HfO(SeO4) (Pnma), (100) facet
functional: ML-r2SCAN
E_vac − E_VBM: 8.39 eV

TiSn3PtBr12 (P-1), (11-3) surface
functional: ML-r2SCAN
E_vac − E_VBM: 6.58 eV

CsCdScTe3(010) slab (Cmcm)
functional: ML-r²SCAN+rVV10
E_vac − E_VBM: 2.56 eV

Cd3ZnSe4 (I-42m), (100) surface
functional: ML-r2SCAN
E_vac − E_VBM: 5.94 eV

Ge2TeSe (P21/m), (001) surface
functional: ML-r²SCAN+rVV10
E_vac − E_VBM: 4.57 eV

KSiTaO5(010) slab (C2/c)
functional: ML-r²SCAN+rVV10
E_vac − E_VBM: 5.79 eV

Rb3SiTe3(110) slab (C2/m)
functional: ML-r2SCAN
E_vac − E_VBM: 3.58 eV

Na2Se2S7(100) slab (C2/c)
functional: ML-r2SCAN
E_vac − E_VBM: 5.77 eV

CaSiAsP(110) slab (I212121)
functional: ML-r2SCAN
E_vac − E_VBM: 4.51 eV

KRbCaCl4(101) slab (Imma)
functional: ML-r2SCAN
E_vac − E_VBM: 6.27 eV

NaMg2GaTe4(101) slab (P21/c)
functional: ML-r2SCAN
E_vac − E_VBM: 5.30 eV

AcTiO3Cl (C2/m), (001) surface
functional: ML-r²SCAN+U
E_vac − E_VBM: 7.10 eV